ML-r2SCAN+rVV10 predicts that amorphous In2O3-SiO2-WO3 (molar ratio 33.3:48:18.7) (remark: a learned potential made the glass) has a density of 5.2 g/cc.

ML-r2SCAN+rVV10 gives amorphous SiO2-MgO-La2O3-P2O5 (molar ratio 57.8:26.6:8.1:7.5) (remark: a learned potential made the glass) a density of 3.2 g/cc.

ML-r2SCAN+rVV10 predicts that amorphous Sn56In18Cr15Zn11 oxide (remark: a learned potential made the glass) has a density of 6.3 g/cc.

ML-r2SCAN+rVV10 predicts that glassy Ta0.63Y0.37O2.13 (remark: a learned potential made the glass) has a density of 7.1 g/cc.

ML-r2SCAN+rVV10 predicts that glassy silicon boron oxynitride (B/(Si+B) = 0.25, N/(N+O) = 0.55) (remark: a learned potential made the glass) has a density of 2.6 g/cc.

ML-r2SCAN+rVV10 gives amorphous Ge18Se59Ti23 (remark: a learned potential made the glass) a density of 4.3 g/cc.

ML-r2SCAN+rVV10 predicts that amorphous Rb45Si22Mg17Al16 oxide (remark: a learned potential made the glass) has a density of 3.2 g/cc.

ML-r2SCAN+rVV10 gives glassy La0.52Mg0.26Zr0.22O1.48 (remark: a learned potential made the glass) a density of 5.5 g/cc.

ML-r2SCAN+rVV10 gives amorphous Ta37Co34B15Ca14 oxide (remark: a learned potential made the glass) a density of 6.0 g/cc.

ML-r2SCAN+rVV10 predicts that glassy Ga0.06As0.14Te0.8 (remark: a learned potential made the glass) has a density of 5.6 g/cc.

ML-r2SCAN+rVV10 predicts that glassy Sr0.95Ta0.05O1.07 (remark: a learned potential made the glass) has a density of 4.6 g/cc.

ML-r2SCAN+rVV10 predicts that glassy Ti0.36Te0.51Se0.13 (remark: a learned potential made the glass) has a density of 5.1 g/cc.

ML-r2SCAN+rVV10 predicts that glassy Al0.63Nb0.37O1.87 (remark: a learned potential made the glass) has a density of 3.9 g/cc.

ML-r2SCAN+rVV10 predicts that amorphous H79Al10Si11 oxide (remark: a learned potential made the glass) has a density of 2.7 g/cc.

ML-DFT (r2SCAN) gives glassy Si0.34P0.66 (remark: a learned potential made the glass) a density of 3.0 g/cc.

ML-r2SCAN+rVV10 predicts that glassy Sr0.69Zr0.31O1.31 (remark: a learned potential made the glass) has a density of 4.7 g/cc.

ML-r2SCAN+rVV10 gives glassy Ta0.76Zr0.13Al0.11O2.32 (remark: a learned potential made the glass) a density of 7.0 g/cc.

ML-r2SCAN+rVV10 gives amorphous Al55Zr29Y8La8 oxynitride with 46% N (remark: a learned potential made the glass) a density of 4.4 g/cc.

ML-r2SCAN+rVV10 predicts that glassy Ta0.74Zr0.12Ti0.09Si0.05O2.37 (remark: a learned potential made the glass) has a density of 6.8 g/cc.

ML-DFT (r2SCAN) gives melt-quenched amorphous Fe0.33Ni0.29Si0.18B0.2 (remark: a learned potential made the glass) a density of 7.0 g/cc.

ML-DFT (r2SCAN) predicts that melt-quenched amorphous Fe0.67Zr0.06P0.27 (remark: a learned potential made the glass) has a density of 6.9 g/cc.

ML-r2SCAN+rVV10 gives glassy Sn0.56Ge0.25W0.19O2.19 (remark: a learned potential made the glass) a density of 5.9 g/cc.

ML-r2SCAN+rVV10 gives glassy Ga0.33Bi0.32Sb0.31Te0.04 (remark: a learned potential made the glass) a density of 6.7 g/cc.

ML-r2SCAN+rVV10 gives glassy Si0.64P0.25Ti0.11O2.12 (remark: a learned potential made the glass) a density of 2.4 g/cc.

ML-r2SCAN+rVV10 predicts that glassy P0.31B0.25Si0.23Al0.21O1.93 (remark: a learned potential made the glass) has a density of 2.3 g/cc.

ML-r2SCAN+rVV10 gives glassy Si0.67Sr0.17La0.16O1.75 (remark: a learned potential made the glass) a density of 3.5 g/cc.

ML-r2SCAN+rVV10 predicts that glassy Sn0.44Te0.13Se0.43 (remark: a learned potential made the glass) has a density of 5.5 g/cc.

ML-r2SCAN+rVV10 predicts that amorphous Si36Al36B28 oxynitride with 11% N (remark: a learned potential made the glass) has a density of 2.4 g/cc.

ML-r2SCAN+rVV10 gives glassy Zn0.07Sb0.07Te0.24Se0.62 (remark: a learned potential made the glass) a density of 5.0 g/cc.

ML-r2SCAN+rVV10 gives amorphous As4Sb5S91 (remark: a learned potential made the glass) a density of 2.3 g/cc.

ML-DFT (r2SCAN) predicts that amorphous Fe66B22Si12 (remark: a learned potential made the glass) has a density of 6.9 g/cc.

ML-r2SCAN+rVV10 predicts that glassy Zn0.48Al0.25Sn0.18In0.09O1.35 (remark: a learned potential made the glass) has a density of 5.4 g/cc.